Rough figures, taken from calculations and perturbed at random

* monoclinic HZO (space group Pc), carbon–nitrogen complex (C_O–N_O), ordered alloy structure: approximate HSE (remark: C_O–N_O(+5) may not be converged; a level of C_O–N_O may be missing) transition level above valence band (+5/+3) 2.69 eV
* C (space group Fd-3m), Al on C's site next to Si on C's site: approximate HSE binding energy (positive if they attract) (Al_C(+1) + Si_C(0) → Al_C–Si_C(+1)) 1.07 eV
* α-quartz SiO2 (space group P3221), Ge on Si's site next to interstitial O: approximate HSE transition level above valence band (+1/0) 1.1 eV
* h-boron nitride, oxygen–vacancy complex (O_N–V_N): approximate HSE (remark: O_N–v_N(+1) has rearranged away from the named sites; O_N–v_N can rearrange into a lower defect) binding energy (positive if they attract) (Fermi level at mid-gap) -0.65 eV
* 4H-silicon carbide, arsenic–fluorine complex (As_Si–F_i): approximate HSE binding energy (positive if they attract) (As_Si(+1) + F_i(+1) → As_Si–F_i(+2)) -0.16 eV
* monoclinic zirconium dioxide (space group P21/c), carbon at the oxygen position: approximate HSE (remark: the host may rearrange around C_O(+4)) transition level above valence band (+4/+3) 2.33 eV
* bixbyite In2O3 (space group Ia-3), Al on In's site next to Mg on In's site: approximate HSE transition level above valence band (0/-1) 1.18 eV
* diamond-cubic silicon, interstitial tungsten (W_i) diffusion, charge state 0: approximate HSE (remark: At the highest saddle the closed shell isn't the lowest electronic state; If the spin changes on the way, to 2 unpaired electrons, the barrier in r2SCAN could be as low as 2.33 eV; If the spin changes on the way, to 2 unpaired electrons, the barrier in HSE06 could be as low as 2.27 eV; If the spin changes on the way, to 4 unpaired electrons, the barrier in r2SCAN in the smaller cell could be as low as 2.49 eV) migration barrier (in all three dimensions) 3.05 eV
* monoclinic hafnia, titanium–oxygen complex (Ti_Hf–O_i): approximate HSE binding energy (positive if they attract) (Ti_Hf(0) + O_i(-2) → Ti_Hf–O_i(-2)) 0.35 eV
* sapphire (aluminum oxide), carbon–zirconium complex (C_O–Zr_Al): approximate HSE binding energy (positive if they attract) (C_O(0) + Zr_Al(+1) → C_O–Zr_Al(+1)) 0.2 eV
* CuAu-I ordered GaInAs2, sulfur–sulfur complex (S_As–S_As), ordered alloy structure: approximate HSE binding energy (positive if they attract) (between neutral defects) 0.47 eV
* fcc platinum, ruthenium–vacancy pair moving on the platinum sublattice: approximate r²SCAN (remark: The final single points moved r2SCAN's barrier by -0.27 eV, so it depends on the k-points, or on which electronic state a run finds) migration barrier (in all three dimensions) 1.72 eV
* rutile GeO2 (space group P42/mnm), N on O's site next to Si on Ge's site: approximate HSE (remark: N_O–Si_Ge(+5) may not be converged; N_O(+5) can rearrange into a lower defect; N_O(+5) may not be converged; the host may rearrange around N_O(+5)) binding energy (positive if they attract) (N_O(+5) + Si_Ge(0) → N_O–Si_Ge(+5)) 1.88 eV
* wurtzite aluminum nitride, magnesium–magnesium complex (Mg_Al–Mg_Al): approximate HSE binding energy (positive if they attract) (Mg_Al(-1) + Mg_Al(0) → Mg_Al–Mg_Al(-1)) 0.28 eV
* hexagonal La2O3 (space group P-3m1), N on O's site next to Sr on La's site: approximate HSE binding energy (positive if they attract) (N_O(0) + Sr_La(-1) → N_O–Sr_La(-1)) -0.26 eV
* hexagonal gallium(III) nitride, iron–magnesium complex (Fe_Ga–Mg_Ga): approximate HSE binding energy (positive if they attract) (Fermi level at the valence band's top) 0.51 eV
* zinc-blende InP (space group F-43m), Be on In's site next to C on P's site: approximate HSE binding energy (positive if they attract) (between neutral defects) -0.4 eV
* monoclinic IGZO (space group P2/m), aluminum–fluorine complex (Al_Zn–F_i), ordered alloy structure: approximate HSE (remark: F_i can rearrange into a lower defect) binding energy (positive if they attract) (between neutral defects) 2.86 eV
* β-gallium(III) oxide (space group C2/m), vacancy on the gallium sublattice: approximate HSE (remark: v_Ga(+1) can rearrange into a lower defect; the host may rearrange around v_Ga(+1); v_Ga can rearrange into a lower defect) transition level above valence band (+1/-1) 1.54 eV